At the ML-r2SCAN shifted to the HSE06 gap level, trigonal FeGeTeO₆ (P-31c) shows a direct absorption edge (α = 1 μm⁻¹) of 2.69 eV.

At the ML-r2SCAN+U shifted to the HSE06 gap level, orthorhombic Fr₂LiMnO₄ (francium lithium manganese oxide) (Cmc2₁) shows a direct absorption edge (α = 1 μm⁻¹) of 3.64 eV.

According to ML-r2SCAN+U+rVV10 shifted to the HSE06 gap, monoclinic MoBr₂I₂ (C2/m) has a direct absorption edge (α = 1 μm⁻¹) of 1.12 eV.

At the ML-r2SCAN+rVV10 shifted to the HSE06 gap level, tetragonal Rb₄InS₄ (rubidium indium sulfide) (P4₂/nmc) shows a direct absorption edge (α = 1 μm⁻¹) of 1.69 eV.

According to ML-r2SCAN shifted to the HSE06 gap, Na7Ga(CO3)2(HCO3)2Cl4 (P-1) has a direct absorption edge (α = 1 μm⁻¹) of 6.62 eV.

At the ML-r2SCAN+rVV10 shifted to the HSE06 gap level, trigonal CsNaAg₂Po₂ (P-3m1) shows a direct absorption edge (α = 1 μm⁻¹) of 0.51 eV.

According to ML-r2SCAN+U shifted to the HSE06 gap, rhombohedral CaZn(CO₃)₂ (R-3) has a direct absorption edge (α = 1 μm⁻¹) of 6.92 eV.

At the ML-r2SCAN+rVV10 shifted to the HSE06 gap level, Cu2InSbTe4 (I-42m) shows a direct absorption edge (α = 1 μm⁻¹) of 0.92 eV.

At the ML-r2SCAN+rVV10 shifted to the HSE06 gap level, rhombohedral Rb₂GeI (R-3m) shows a direct absorption edge (α = 1 μm⁻¹) of 1.77 eV.

According to ML-r2SCAN+rVV10 shifted to the HSE06 gap, monoclinic K₂AgYCl₆ (potassium silver yttrium chloride) (P2₁/c) has a direct absorption edge (α = 1 μm⁻¹) of 5.59 eV.

According to ML-r2SCAN+rVV10 shifted to the HSE06 gap, triclinic KSbO₃F₇ (P-1) has a direct absorption edge (α = 1 μm⁻¹) of 2.99 eV.

At the ML-r2SCAN shifted to the HSE06 gap level, orthorhombic Sm₂SiO₅ (Pnma) shows a direct absorption edge (α = 1 μm⁻¹) of 6.48 eV.